Neural-network predictions for known or invented materials (not calculations)

1. monoclinic Mn2Al2Ag2TeI14 (P21): ML-r2SCAN+SOC r2SCAN gap with the coupling 0.9 eV